Surrogate-model predictions

[ML-predicted HSE06] monoclinic HfO2, Ca_Hf-Mo_Hf complex: pair binding energy (Ca_Hf(-2) + Mo_Hf(+1) → Ca_Hf–Mo_Hf(-1)) = 0.65 eV